Rough figures, taken from calculations and perturbed at random

compound & space group & case & method & remark & result \\
\hline
beta-Ga2O3 & - & N on O's site next to Sn on Ga's site & approximate HSE06 & - & energy of the +2/+1 transition above the valence band top 1.38 eV \\
4H-SiC & - & C replacing a Si atom next to Si in place of one C atom & approximate HSE06 & - & binding energy when E_F lies at mid-gap 2.45 eV \\
wurtzite AlN & - & gallium replacing an aluminum atom paired with a missing nitrogen atom & approximate HSE06 & - & binding energy, neutral complex from neutral partners 1.05 eV \\
monoclinic HfO2 & P21/c & complex of calcium on the hafnium site and a lithium interstitial & approximate HSE06 & at or just beyond a band edge in HSE06 & -1/-2 level below the conduction band minimum 0.33 eV \\
wurtzite GaN & P63mc & C atom occupying a Ga site paired with a missing N atom & approximate HSE06 & C_Ga–v_N can rearrange into a lower defect & reaction energy gain for C_Ga(+1) + v_N(+1) → C_Ga–v_N(+2) 0.88 eV \\
α-quartz SiO2 & - & S at an O site next to a vacant Si site & approximate HSE06 & - & +2/0 level relative to the VBM 4.3 eV \\